Rough figures, taken from calculations and perturbed at random.

The value we adopt for the approximate r2SCAN+rVV10 with HSE06 band edges band offset CBM(NaRhO2) − CBM(AgInTe2) of the NaRhO2 (10-14)/AgInTe2 (001) heterointerface is about 1.87 eV.
Evaluating the ΔE_seg (In0.5Al0.5As bulk → interface) for Ge in place of Al or In at the interface of In0.5Al0.5As on InP(001) (1.43×10¹⁴ per cm²) with approximate DFT-r2SCAN gives about -0.02 eV.
The approximate r2SCAN+rVV10 with HSE06 band edges number for the band offset CBM(Sr2Si) − CBM(KPrTe2) of Pnma Sr2Si(010) on R-3m KPrTe2(0001) (remark: 4f levels left out) is 0.43 eV.
Modelling P migration by the interstitial mechanism in ZnS (F-43m, zinc-blende, charge -1) with approximate DFT-HSE06, one finds that the 3D migration barrier is 0.86 eV.
Question: For Pm-3m LaCd(111) on P-3m1 HfS2(0001) (remark: this method failed a lab check: a barrier's change between two metals on one substrate), what is the Schottky barrier height for electrons in approximate r2SCAN+rVV10 with HSE06 band edges? Answer: -0.1 eV.
We consider interfacial Mg occupying Ga or In lattice sites in the In0.25Ga0.75As/GaAs(001) heterostructure (1.56×10¹⁴ per cm²), for which the approximate DFT-r2SCAN ΔE_seg (In0.25Ga0.75As bulk → interface) is about 0.03 eV.
Approximate DFT-r2SCAN puts the energy change on moving the impurity from the main interface site to a lattice site in the fifth silicon atomic layer for Al_Ge or Al_Si at the Si0.75Ge0.25/Si(110) interface (1.19×10¹⁴ per cm²) (remark: the alloy is an ordered stand-in) at about 0.17 eV.
Going by approximate DFT-r2SCAN, the 2D migration barrier in the (0 0 1) plane for migration of the Br interstitial in ordered zinc-blende InGaAs2 (1+ charge state) should be 0.93 eV.
According to approximate r2SCAN+rVV10 with HSE06 band edges, the Schottky barrier height for electrons for P63/mmc Ru(10-10) on I4/mmm Ba2ZrO4(001) (remark: this method failed a lab check: a barrier's change between two metals on one substrate) equals 1.2 eV.
The band offset CBM(Ge) − CBM(Si) that approximate DFT-r2SCAN assigns to the junction formed by a layer of Ge on (001)-oriented Si is 0.18 eV.
For the metastable trap level Et − Ev (+/0) for the Be-vacancy pair (Be_In–V_P) in zinc-blende InP, the approximate DFT-r2SCAN value is 0.08 eV.
For ZnGa2S4 (100) contacted by Hf3Si2 (110) (remark: this method failed a lab check: a barrier's change between two metals on one substrate), we find the approximate r2SCAN+rVV10 with HSE06 band edges Schottky barrier height for electrons to be about 0.83 eV.
With approximate DFT-r2SCAN, the 3D migration energy Em (upper bound) for diffusion of O-site F via O vacancies in wurtzite BeO (3+ charge state) (remark: The guest and the vacancy have formal charges of one sign, so they may repel, and be kept together only by the definition) is 2.19 eV.
The approximate DFT-HSE06 functional places the binding energy Eb for Be_B (q = -1) + Si_As (q = -1) -> (Be_B-Si_As) (q = -2) (energy cost of separating the pair) for the Be-Si pair (Be_B–Si_As) in cubic BAs (F-43m) at -1.25 eV.
When the W-H pair (W_In–H_i) in InGaZnO4 (P2/m, an ordered alloy) is treated with approximate DFT-r2SCAN, the trap level Et − Ev (3+/2+) is about 1.28 eV.
Checked the approximate DFT-r2SCAN minimum computed energy of the pair at 3.23 Å relative to the pair at its shortest separation (total charge 0) for the Cl-Cu pair (Cl_O–Cu_Zn) in wurtzite ZnO and got about 0.7 eV.
Within the approximate r2SCAN (VASP, relaxed) approximation, the ΔSBH for electrons for wide sample 10 of the a-Ti0.50(Si,Ge)0.50/Si0.5Ge0.5 contact stack with one Si atom of the amorphous film (site 6, adjacent to 4 Ti and 2 Si) replaced by Se takes the value -0.16 eV.
With exchange and correlation described by approximate DFT-HSE06, the binding energy Eb for neutral defects (energy cost of separating the pair) for the P-P pair (P_Te–P_Te) in zinc-blende CdTe (F-43m) (remark: the host may rearrange around P_Te–P_Te(0)) is about 0.86 eV.
